Estimated by a model fitted to DFT

Q: What does ML-HSE06 hybrid DFT give for Cr_C–Sb_C in 4H-carborundum?
A: The Eb (energy released on pairing) for (Cr_C–Sb_C)^{×} from Cr_C′ + Sb_C^{•} is 0.58 eV.

Q: What does ML-HSE06 hybrid DFT give for Fe_i–Fe_i in h-boron nitride?
A: The Eb (energy released on pairing) for (Fe_i–Fe_i)^{••} from Fe_i^{•} + Fe_i^{•} is -0.51 eV.

Task: estimate the ML-predicted HSE06 hybrid DFT result for O on Al's site next to interstitial Li in alpha-Al2O3 in R-3c (remark: shallow levels aren't counted).
Answer: triple donor level (2+/3+) above Ev 0.55 eV

Task: estimate the ML-predicted HSE06 hybrid DFT result for Be_Hf–Na_i in HfZrO4 (hafnium zirconate) in Pc (chemically ordered alloy).
Answer: Eb (energy released on pairing) for (Be_Hf–Na_i)′ from Be_Hf′′ + Na_i^{•} 1.48 eV

Q: What does ML-predicted HSE06 hybrid DFT give for Cr_i–N_i in elemental silicon-I?
A: The Eb (energy released on pairing) for EF = Ev + Eg/2 is 1.6 eV.

Task: estimate the estimated HSE06 hybrid DFT result for Mn hopping between interstitial positions in Y2O3 (yttrium(III) oxide) in Ia-3 (bixbyite, q=+4).
Answer: migration barrier 1.78 eV

Q: What does estimated HSE06 hybrid DFT give for Mn_Al–C_i in wurtzite aluminium nitride in P6_3mc?
A: The Eb (energy released on pairing) for (Mn_Al–C_i)^{×} from Mn_Al′ + C_i^{•} is 1.67 eV.

Task: estimate the estimated HSE06 hybrid DFT result for Cu_Hf–Ti_Hf in monoclinic hafnium dioxide in P2_1/c.
Answer: Eb (energy released on pairing) for (Cu_Hf–Ti_Hf)^{×} from Cu_Hf^{×} + Ti_Hf^{×} 0.31 eV

Task: estimate the ML-predicted HSE06 hybrid DFT result for Sr_Ge–V_O in hexagonal germanium oxide.
Answer: Eb (energy released on pairing) for (Sr_Ge–V_O)′′ from Sr_Ge′′ + V_O^{×} 0.91 eV

Task: estimate the ML-estimated HSE06 hybrid DFT result for C_Si–Ca_Si in β-trisilicon tetranitride.
Answer: Eb (energy released on pairing) for EF = Ev + Eg/2 1.1 eV

Task: estimate the estimated HSE06 hybrid DFT result for Nb_Ga–Y_Ga in zinc-blende gallium monoarsenide.
Answer: Eb (energy released on pairing) for (Nb_Ga–Y_Ga)^{×} from Nb_Ga^{×} + Y_Ga^{×} 0.1 eV

Task: estimate the surrogate HSE06 hybrid DFT result for N on As's site next to Na on Ga's site in CuAu-I ordered InGaAs2 in P-4m2 (an ordered alloy).
Answer: Eb (energy released on pairing) for (N_As–Na_Ga)^{×} from N_As^{×} + Na_Ga^{×} 0.9 eV

Task: estimate the surrogate HSE06 hybrid DFT result for Si_O–Ti_Sn in rutile tin(IV) oxide in P4_2/mnm (remark: shallow levels aren't counted).
Answer: donor level (0/1+) below Ec 0.39 eV

Task: estimate the ML-HSE06 hybrid DFT result for I_Se–Sb_Zn in zinc-blende ZnSe.
Answer: Eb (energy released on pairing) for neutral defects 1.05 eV

Q: What does ML-HSE06 hybrid DFT give for B on Si's site next to interstitial Be in Si2N2O in Cmc21?
A: The Eb (energy released on pairing) for (B_Si–Be_i)′ from B_Si′ + Be_i^{×} is 0.51 eV.

Q: What does ML-estimated HSE06 hybrid DFT give for N_O–Nb_Si in α-quartz silicon(IV) oxide (remark: shallow levels aren't counted)?
A: The donor level (0/1+) below Ec is 6.06 eV.

Q: What does ML-estimated HSE06 hybrid DFT give for Ag_In–B_Ga in InGaZnO4 (indium gallium zinc oxide) in P2/m (chemically ordered alloy)?
A: The Eb (energy released on pairing) for neutral defects is 0.41 eV.

Q: What does surrogate HSE06 hybrid DFT give for As_Ga–S_P in zinc-blende gallium monophosphide in F-43m?
A: The Eb (energy released on pairing) for (As_Ga–S_P)′ from As_Ga^{×} + S_P^{•} + 2 e⁻ is 0.75 eV.

Q: What does surrogate HSE06 hybrid DFT give for Fe_Ga–Te_N in α-gallium mononitride (remark: shallow levels aren't counted)?
A: The double donor level (1+/2+) below Ec is 2.47 eV.

Task: estimate the ML-HSE06 hybrid DFT result for Al_Ti–C_i in rutile titanium(IV) oxide (remark: shallow levels aren't counted).
Answer: transition level (1+/3+) above Ev 2.29 eV

Task: estimate the estimated HSE06 hybrid DFT result for Sb hopping between interstitial positions in LaAlO3 (lanthanum aluminum oxide) in R-3c (rhombohedral, q=+5).
Answer: migration barrier 2.85 eV

Q: What does ML-predicted r2SCAN meta-GGA give for Ba migration by the interstitial mechanism in SnO in P4/nmm (tetragonal, charge +2)?
A: The migration barrier is 0.76 eV.

Q: What does ML-predicted HSE06 hybrid DFT give for B_Zr–Si_Zr in m-zirconium oxide (remark: shallow levels aren't counted)?
A: The donor level (0/1+) above Ev is 0.91 eV.

Q: What does ML-estimated HSE06 hybrid DFT give for F hopping between interstitial positions in Sc2O3 (scandium(III) oxide) in Ia-3 (bixbyite, q=+1)?
A: The migration barrier is 2.72 eV.